- cesium tetrabromopalladate(II) (P4/mmm, no. 123), (101) surface, from the bulk band edges: ML-HSE06 hybrid DFT ionisation energy 6.5 eV
- Th₂N₂ClF(0001) (R3̄m, no. 166), from the bulk band edges: ML-HSE06 hybrid DFT ionisation energy 6.3 eV
- Be₅PoTe₄(112̄0) (R3m, no. 160), from the bulk band edges: ML-r2SCAN+rVV10 ionisation energy 4.9 eV
- potassium trithiostannate(110) (P1̄, no. 2), from the bulk band edges: ML-HSE06 hybrid DFT ionisation energy 5.4 eV
- Re2GeO5 (Pnma), (001) surface, from the bulk band edges: ML-r2SCAN meta-GGA ionisation energy 5.4 eV
- AuGa₄AlTe₈(110) (P4̄2m, no. 111), from the bulk band edges: ML-r2SCAN+rVV10 ionisation energy 5.1 eV
- Sr₆MgHf(BO₃)₆(0001) (R3̄, no. 148), from the bulk band edges: ML-HSE06 hybrid DFT ionisation energy 6.6 eV
- Zn₂TeO₅(100) (C2/c, no. 15), from the bulk band edges: ML-HSE06 hybrid DFT ionisation energy 7.8 eV
- orthorhombic EuCoO₃(001), from the bulk band edges: ML-r2SCAN meta-GGA ionisation energy 5.6 eV
- Ba2GaPN4 (I-4), (100) surface, from the bulk band edges: ML-r2SCAN meta-GGA ionisation energy 4.2 eV
- PbGe₇Se₈(112̄0) (R3m, no. 160), from the bulk band edges: ML-HSE06 hybrid DFT ionisation energy 4.9 eV
- PtOF2 (Pca21), (010) surface, from the bulk band edges: ML-HSE06 hybrid DFT ionisation energy 10.1 eV